Machine-learning estimates, not calculations

β-DyH2(111)/trigonal SrGeTeO6(0001) junction by ML-estimated r2SCAN+rVV10 (remark: this method failed a lab check: work of separation) -> work per unit area to separate the interface into two free surfaces 0.92 J m⁻²
hexagonal MnBi(10-10)/monoclinic Co2Al9(001) junction by ML-estimated r2SCAN+rVV10 -> work per unit area to separate the interface into two free surfaces 1.65 J m⁻²
hexagonal Si3N4(10-10)/rhombohedral ScBO3(10-14) junction by ML-estimated r2SCAN+rVV10 -> work per unit area to separate the interface into two free surfaces 1.58 J m⁻²
full-Heusler Co2FeAl(100)/cubic CdTe(100) junction by ML-estimated r2SCAN+rVV10 (remark: this method failed a lab check: work of separation) -> work per unit area to separate the interface into two free surfaces 2 J m⁻²
tetragonal CuAu(101)/cubic TaC(100) junction by ML-estimated r2SCAN+rVV10 -> work per unit area to separate the interface into two free surfaces 2.11 J m⁻²
cubic TbHg(100)/cubic HfC(100) junction by ML-estimated r2SCAN+rVV10 -> work per unit area to separate the interface into two free surfaces 2.4 J m⁻²
tetragonal NbP(001)/CsCl-type YbPd(111) junction by ML-estimated r2SCAN+rVV10 -> work per unit area to separate the interface into two free surfaces 3.04 J m⁻²
cubic CsF(100)/cubic AlP(110) junction by ML-estimated r2SCAN+rVV10 -> work per unit area to separate the interface into two free surfaces 0.32 J m⁻²
Pbcn V2C(010) on Fd-3m MgCu2(110) by ML-estimated r2SCAN+rVV10 -> work per unit area to separate the interface into two free surfaces 3.52 J m⁻²
rhombohedral Sb(0001)/cubic TbHg(111) junction by ML-estimated r2SCAN+rVV10 -> work per unit area to separate the interface into two free surfaces 1.99 J m⁻²
tetragonal GeO2(100)/palmierite-type Ba3V2O8(01-15) junction by ML-estimated r2SCAN+rVV10 -> work per unit area to separate the interface into two free surfaces 0.75 J m⁻²
rhombohedral Ti8C5(01-12)/cubic Ir3Ge7(100) junction by ML-estimated r2SCAN+rVV10 -> work per unit area to separate the interface into two free surfaces 2.91 J m⁻²
hexagonal Ru(0001)/cubic Pd3Sn(111) junction by ML-estimated r2SCAN+rVV10 -> work per unit area to separate the interface into two free surfaces 3.88 J m⁻²
tetragonal CuInS2(101)/tetragonal GeO2(110) junction by ML-estimated r2SCAN+rVV10 -> work per unit area to separate the interface into two free surfaces 1 J m⁻²
Cmce Ga(100) on F-43m ZnS(111)A by ML-estimated r2SCAN+rVV10 (remark: this method failed a lab check: work of separation) -> work per unit area to separate the interface into two free surfaces 0.81 J m⁻²
orthorhombic PtGe2(110)/tetragonal MnGa(001) junction by ML-estimated r2SCAN+rVV10 -> work per unit area to separate the interface into two free surfaces 2.84 J m⁻²